Au16 Ca2 Mn3 Zn6 in #8; ML-r2SCAN meta-GGA; bulk modulus K: 108 GPa
Ca3NiIr in C2/m; ML-r2SCAN meta-GGA; bulk modulus K: 39 GPa
Ba4 Cu1 O12 Sc1 Se2 in #123; ML-r2SCAN meta-GGA; bulk modulus K: 132 GPa
Fe5 Ge7 Nd1 in #44; ML-r2SCAN meta-GGA; bulk modulus K: 107 GPa
In1 Sn1 Te2 in #225; ML-r²SCAN+rVV10; bulk modulus K: 47 GPa
Pd1 Pt1 Rh2 in #123; ML-r2SCAN meta-GGA; bulk modulus K: 245 GPa
Ag1 Ga1 N1 Sr2 in #11; ML-DFT (PBEsol); bulk modulus K: 45 GPa
Ca1 N4 Zr3 in #139; ML-r²SCAN+rVV10; bulk modulus K: 232 GPa
Mn2 O14 P4 Pb1 in #6; ML-r²SCAN+U; bulk modulus K: 56 GPa
Rh2 Sb1 Sc1 in #225; ML-r2SCAN meta-GGA; bulk modulus K: 166 GPa
Al2 Ca4 O12 Ru4 Se1 in #9; ML-r²SCAN+rVV10; bulk modulus K: 150 GPa
C1 Ca2 Hf1 N2 O2 Y2 in #139; ML-r2SCAN meta-GGA; bulk modulus K: 156 GPa